Calculated results with some random noise added

According to approximate HSE06, the complex formed by boron substituting for gallium and interstitial gallium in GaN has a binding energy (positive if they attract) (B_Ga(0) + Ga_i(+1) → B_Ga–Ga_i(+1)) of 3.19 eV.
At the approximate HSE06 level, the complex formed by sodium substituting for cadmium and a vacancy on the tellurium sublattice in CdTe shows a binding energy (positive if they attract) (Na_Cd(-1) + v_Te(0) → Na_Cd–v_Te(-1)) of 0.22 eV.
At the approximate HSE06 level, a vacancy of La next to interstitial H in rhombohedral LaAlO3 in R-3c (remark: the host may rearrange around v_La–H_i(+2); a lower state of v_La–H_i(+2) may be missing) shows a binding energy (positive if they attract) (Fermi level at the valence band's top) of 1.65 eV.
At the approximate HSE06 level, the complex formed by zinc substituting for gallium and an interstitial hydrogen atom in CuAu-I ordered In0.5Ga0.5As in P-4m2, No. 115 (alloy with ordered site occupancy) shows a binding energy (positive if they attract) (between neutral defects) of 1.36 eV.
At the approximate HSE06 level, the complex formed by an interstitial hydrogen atom and an interstitial hydrogen atom in ordered Hf0.5Zr0.5O2 in Pc, No. 7 (alloy with ordered site occupancy) shows a binding energy (positive if they attract) (H_i(+1) + H_i(+1) → H_i–H_i(+2)) of 0.02 eV.
At the approximate HSE06 level, the complex formed by oxygen on a lattice site and sulfur on a lattice site in C in Fd-3m, No. 227 (remark: O_C–S_C(-2) has rearranged away from the named sites) shows a binding energy (positive if they attract) (Fermi level at the conduction band's bottom) of 5.97 eV.
At the approximate HSE06 level, the complex formed by carbon substituting for silicon and magnesium substituting for silicon in β-Si3N4 in P63/m, No. 176 (remark: the host may rearrange around C_Si–Mg_Si(+1)) shows a binding energy (positive if they attract) (C_Si(+1) + Mg_Si(0) → C_Si–Mg_Si(+1)) of 2.96 eV.
At the approximate HSE06 level, the complex formed by boron substituting for silicon and beryllium substituting for silicon in 4H-SiC in P63mc, No. 186 shows a binding energy (positive if they attract) (Fermi level at the conduction band's bottom) of -1.12 eV.
According to approximate HSE06, the complex formed by carbon substituting for nitrogen and zinc substituting for aluminum in AlN (remark: C_N–Zn_Al(+3) has rearranged away from the named sites) has a binding energy (positive if they attract) (C_N(+3) + Zn_Al(0) → C_N–Zn_Al(+3)) of 3.15 eV.
According to approximate HSE06, B on Be's site next to B on Be's site in wurtzite BeO in P63mc (remark: B_Be–B_Be(-6) has rearranged away from the named sites; some electrons of B_Be–B_Be(-6) may be the host's own; B_Be–B_Be(-6) may not be converged) has a binding energy (positive if they attract) (B_Be(-3) + B_Be(-3) → B_Be–B_Be(-6)) of 1.01 eV.
At the approximate HSE06 level, the complex formed by an interstitial hydrogen atom and interstitial oxygen in bixbyite In2O3 in Ia-3, No. 206 shows a binding energy (positive if they attract) (Fermi level at the host's own trapped hole's level) of -0.77 eV.
At the approximate HSE06 level, Li on Ga's site next to N on O's site in β-Ga2O3 in C2/m shows a binding energy (positive if they attract) (Li_Ga(-2) + N_O(-1) → Li_Ga–N_O(-3)) of -1.97 eV.
At the approximate HSE06 level, Au on Si's site next to S on Si's site in diamond cubic Si in Fd-3m shows a binding energy (positive if they attract) (Fermi level at the conduction band's bottom) of 1.66 eV.
At the approximate HSE06 level, the complex formed by calcium substituting for hafnium and a vacancy on the oxygen sublattice in baddeleyite-type HfO2 (remark: the host may rearrange around Ca_Hf–v_O(+2); a lower state of Ca_Hf–v_O(+2) may be missing; the host may rearrange around Ca_Hf(0)) shows a binding energy (positive if they attract) (Ca_Hf(0) + v_O(+2) → Ca_Hf–v_O(+2)) of 0.85 eV.
At the approximate HSE06 level, the complex formed by germanium substituting for aluminum and interstitial oxygen in alpha-Al2O3 shows a binding energy (positive if they attract) (Ge_Al(-1) + O_i(-2) → Ge_Al–O_i(-3)) of 0.52 eV.
According to approximate HSE06, the phosphorus–vacancy pair (E center) in Ge has a binding energy (positive if they attract) (P_Ge(+1) + v_Ge(-2) → P_Ge–v_Ge(-1)) of 1.39 eV.
At the approximate HSE06 level, C on B's site next to C on B's site in BN in F-43m (remark: some electrons of C_B–C_B(-4) may be the host's own; C_B–C_B(-4) may not be converged) shows a binding energy (positive if they attract) (C_B(-1) + C_B(-1) + 2 e⁻ → C_B–C_B(-4)) of 1.36 eV.
At the approximate HSE06 level, the complex formed by lanthanum substituting for strontium and a vacancy on the titanium sublattice in antiferrodistortive SrTiO3 (remark: sensitive to the host's soft mode; the perfect host can distort, which the reference lacks; La_Sr–v_Ti can rearrange into a lower defect; v_Ti can rearrange into a lower defect) shows a binding energy (positive if they attract) (La_Sr(+1) + v_Ti(-4) → La_Sr–v_Ti(-3)) of 0.14 eV.
According to approximate HSE06, interstitial F next to interstitial F in InGaZnO4 in P2/m (an ordered alloy) (remark: F_i can rearrange into a lower defect) has a binding energy (positive if they attract) (F_i(-1) + F_i(-1) → F_i–F_i(-2)) of 0.35 eV.
According to approximate HSE06, the complex formed by strontium substituting for lanthanum and zirconium substituting for lanthanum in hexagonal La2O3 in P-3m1, No. 164 (remark: the host may rearrange around Sr_La–Zr_La(+1)) has a binding energy (positive if they attract) (Sr_La(0) + Zr_La(+1) → Sr_La–Zr_La(+1)) of 0.03 eV.
At the approximate HSE06 level, the complex formed by nitrogen substituting for selenium and a vacancy on the zinc sublattice in ZnSe (remark: N_Se–v_Zn can rearrange into a lower defect) shows a binding energy (positive if they attract) (N_Se(-1) + v_Zn(-2) → N_Se–v_Zn(-3)) of -1.56 eV.
At the approximate HSE06 level, the complex formed by chlorine substituting for sulfur and a vacancy on the molybdenum sublattice in 2H-MoS2 shows a binding energy (positive if they attract) (Cl_S(+1) + v_Mo(-1) → Cl_S–v_Mo(0)) of 1.63 eV.
According to approximate HSE06, an oxygen divacancy in cubic Sc2O3 has a binding energy (positive if they attract) (Fermi level at mid-gap) of -1.01 eV.
According to approximate HSE06, the complex formed by a vacancy on the zirconium sublattice and an interstitial hydrogen atom in monoclinic ZrO2 (remark: the host may rearrange around v_Zr–H_i(+1); the host may rearrange around v_Zr(0); v_Zr can rearrange into a lower defect) has a binding energy (positive if they attract) (v_Zr(0) + H_i(+1) → v_Zr–H_i(+1)) of 1.13 eV.